Estimates for ideal, clean interfaces

ML-estimated r2SCAN+rVV10 run on Os (0001) on top of PtSe2 (0001) finished: work of separation = 1.69 J/m²